All results below come from a machine-learned surrogate that estimates what the named method would give; none is a calculation or measurement. Some random noise has been added.

The entry for palladium at an interstitial site next to tantalum at an interstitial site in zinc-blende Si$_{0.5}$Ge$_{0.5}$ (F$\bar{4}$3m, atomically ordered alloy) records the ML-estimated DFT-HSE06 E$_{bind}$ for neutral defects (energy released on pairing) as 1.2 eV.
The ML-estimated DFT-HSE06 value of the pair binding energy (positive if bound) for neutral pair from neutral constituents for the Sb-In pair (Sb_Ge–In_Si) in zinc-blende SiGe (#216, an ordered alloy) is 2.0 eV.
Density functional theory with ML-estimated DFT-HSE06 puts the E$_{bind}$ (neutral defects, energy cost of separating the pair) for the complex formed by a nickel interstitial defect and a silver interstitial defect (Ni$_{i}$–Ag$_{i}$) in zinc blende SiGe (modeled as an ordered alloy) at 1.0 eV.
Turning to zirconium substituting for silicon neighboring iron substituting for silicon in zinc-blende SiGe (ordered alloy phase), the ML-estimated DFT-HSE06 pairing energy (neutral defects, positive = bound) amounts to about 0.9 eV.
The ML-estimated DFT-HSE06 binding energy (positive if they attract) (between neutral defects) for a Cu–Se defect pair (Cu(Ge)–Se(Ge)) in diamond-cubic Ge (Fd-3m) is 2.0 eV.
Modelling a Zr substitutional on Si paired with a Zn substitutional on Si (Zr_Si–Zn_Si) in zinc-blende Si0.5Ge0.5 (atomically ordered alloy) with ML-estimated DFT-HSE06, one finds that the binding energy (positive if they attract) (between neutral defects) is 0.7 eV.
The ML-estimated DFT-HSE06 result for the binding energy (positive if they attract) (between neutral defects) of Cr_i–Nb_Si in diamond cubic silicon is 1.64 eV.
In the ML-estimated DFT-HSE06 description of the Au-Ru pair (Au$_{Si}$–Ru$_{Ge}$) in zinc-blende Si$_{0.5}$Ge$_{0.5}$ (compositionally ordered alloy), the binding energy (> 0 is attractive) for neutral pair from neutral constituents is 0.4 eV.
ML-estimated DFT-HSE06 predicts the pairing energy for neutral defects (isolated defects minus complex) for In on a lattice site adjacent to Fe in an interstitial position in diamond-cubic germanium (Fd-3m) to be about 1.4 eV.
